Surrogate-model predictions

crystal & space group & case & functional & remark & result \\
\hline
hexagonal BeO & No. 186 & interstitial Ti ($\mathrm{Ti_{i}}$) diffusion, wurtzite, q=+2 & ML-estimated DFT (r2SCAN) & - & migration barrier 1.51 eV \\
m-HfO$_2$ & - & Cu substituting for Hf adjacent to P substituting for Hf ($\mathrm{Cu_{Hf}}$–$\mathrm{P_{Hf}}$) & ML-predicted hybrid DFT (HSE06) & - & complex binding energy for neutral defects (positive if bound) 4.34 eV \\
bixbyite In$_2$O$_3$ & - & Na substituting for In adjacent to Nb substituting for In ($\mathrm{Na_{In}}$–$\mathrm{Nb_{In}}$) & estimated hybrid DFT (HSE06) & - & complex binding energy for $\mathrm{Na_{In}}^{-}$ + $\mathrm{Nb_{In}}^{2+}$ ⇌ ($\mathrm{Na_{In}}$-$\mathrm{Nb_{In}}$)$^{+}$ (positive if bound) 1.28 eV \\
molybdenite (MoS$_2$) & No. 194 & Na substituting for Mo adjacent to Nb substituting for Mo ($\mathrm{Na_{Mo}}$–$\mathrm{Nb_{Mo}}$) & ML-hybrid DFT (HSE06) & - & complex binding energy for $\mathrm{Na_{Mo}}^{-}$ + $\mathrm{Nb_{Mo}}^{-}$ + 2 h⁺ ⇌ ($\mathrm{Na_{Mo}}$-$\mathrm{Nb_{Mo}}$)$^{0}$ (positive if bound) 0.29 eV \\
α-quartz SiO2 & P3221 & Al on Si's site next to interstitial O & ML-predicted hybrid DFT (HSE06) & - & complex binding energy for $\mathrm{Al_{Si}}^{-}$ + $\mathrm{O_{i}}^{0}$ ⇌ ($\mathrm{Al_{Si}}$-$\mathrm{O_{i}}$)$^{-}$ (positive if bound) 0.21 eV \\
α-Al2O3 & R-3c & Al on O's site next to interstitial H & ML-predicted hybrid DFT (HSE06) & - & complex binding energy for neutral defects (positive if bound) 3.82 eV \\
cubic Ge & No. 227 & vacancy-assisted diffusion of substitutional Sb on Ge sites, diamond-cubic, q=+1 & surrogate DFT (r2SCAN) & - & migration barrier 1 eV \\
monoclinic O$_2$Zr & - & Sc substituting for Zr adjacent to a vacancy on the Zr sublattice ($\mathrm{Sc_{Zr}}$–$\mathrm{V_{Zr}}$) & ML-predicted hybrid DFT (HSE06) & shallow levels aren't counted & trap level E$_t$ − E$_v$ (-/2-) 2.14 eV \\